According to ML-HSE06 + spin-orbit coupling, In0.4375Ga0.5625P/ZnSe0.6875Te0.3125 on GaAs(001) (remark: this method failed a lab check) has a conduction band discontinuity ΔEc (positive if higher in the second layer) of 0.06 eV. According to ML-HSE06 + spin-orbit coupling, the InGaP (In fraction 0.25)/InGaP (In fraction 0.5625) heterojunction, coherently strained to (001)-oriented Zn0.9375Cd0.0625Se (remark: this method failed a lab check) has a conduction band discontinuity ΔEc (positive if higher in the second layer) of -0.14 eV. At the ML-HSE06 + spin-orbit coupling level, the GaPSb (Sb fraction 0.625)/In0.375Al0.3125Ga0.3125As heterojunction, coherently strained to (001)-oriented InP (remark: this method failed a lab check) shows a conduction band discontinuity ΔEc (positive if higher in the second layer) of -0.38 eV. According to ML-HSE06 + spin-orbit coupling, In0.4375Al0.5625As0.375Sb0.625/In0.375Ga0.625As0.5625Sb0.4375 on InAs(001) (remark: this method failed a lab check) has a conduction band discontinuity ΔEc (positive if higher in the second layer) of -0.70 eV.